Wherever a method is named below, the value is a machine-learned estimate of what it would give, not a calculation or measurement. Some random noise has been added.

The surrogate HSE06 value of the defect-pair binding energy (all species neutral, positive for attraction) for Cu at an interstitial site directly beside the Li_Ge substitutional defect in Ge (Fd-3m) is 1.5 eV.
For Ta at an interstitial site attached to a vacant site bordered by four Sb in substitutional positions in silicon, we find the surrogate HSE06 trapping energy (energy released when the neutral cluster binds one more neutral interstitial) to be 1.21 eV.
Here the binding energy (cost of moving the two defects far apart, all species neutral) for an extra Mo atom between lattice sites paired with a single vanadium interstitial at nearest-neighbour distance in rutile TiO2 is given by surrogate HSE06 as 0.18 eV.
Going by surrogate r2SCAN, the interfacial dopant segregation energy for F at an interstitial site located at the Si(111)/ReSi (relaxed from COD 4124670) boundary (remark: an idealized interface) should be -2.2 eV.
Result for a pair of adjacent defects in Al2O3 (R-3c) comprising Sb on the O sublattice and the N interstitial, surrogate HSE06 level, neutral-state binding energy: about 4.4 eV.
Going by surrogate HSE06, the pair binding energy (energy of the isolated neutral defects minus that of the neutral pair) for SiGe, ordered as zinc blende (the real alloy is random) with a single Ru interstitial sitting right next to F occupying one Si site should be 2.5 eV.
We report the surrogate r2SCAN+rVV10 relaxed work of separation (cost per unit area of detaching the film, with the impurity on the more favourable face) for Ru(0001)/zircon-type YVO4(100) with 0.50 ML of C between film and substrate (remark: this method failed a lab check: a work of adhesion's change between two substrates) as 0.9 J/m2.
For substitutional Ga on the Ge site and substitutional S on the Ge site in adjacent positions in the germanium lattice, surrogate HSE06 gives the pair binding energy (energy of the isolated neutral defects minus that of the neutral pair) as 1.8 eV.
The surrogate r2SCAN+rVV10 value of the relaxed adhesion energy (work per area to split the interface, minimized over which surface keeps the impurity) for a layer of Au(001) on a substrate of Ru-ended RuSi(111) (caesium chloride structure) with O at a dose of 6.8e14 cm^-2 sandwiched between them (remark: this method has passed no lab check, and failed one on pairs that react) is 1.0 J/m2.
Within the surrogate HSE06 approximation, the incremental binding energy (separate cluster and interstitial minus the combined complex, all neutral) for a vacancy whose nearest neighbours include four S in Ge with the Cl_i defect attached takes the value about 2.45 eV.
When a complex of an extra Cr atom between lattice sites and interstitial Nb at nearest-neighbour separation in germanium is treated with surrogate HSE06, the neutral-pair binding energy is about 1.96 eV.
This section concerns Ca occupying one Ga site immediately neighbouring one Fe atom in an interstitial position in Ga2O3 (remark: all defects neutral), whose defect-pair binding energy in surrogate HSE06 is about 3.4 eV.
Applied to the nearest-neighbour pair of a vacant Mo site and an added Mo atom on top of the layer in monolayer MoTe2, surrogate HSE06 gives the neutral-state binding energy as 3.9 eV.
Here the neutral binding energy (referenced to the two isolated neutral defects, positive if pairing is favoured) for a pair of adjacent defects in InGaAs2 (P-4m2) comprising a vacant In site and the Re_Ga substitutional defect is given by surrogate HSE06 as about 0.72 eV.
If you need the defect-defect binding energy for the S_i defect and one vanadium atom in place of a host B atom in adjacent positions in the bulk hexagonal BN lattice (remark: all defects neutral), surrogate HSE06 gives about 4.7 eV.
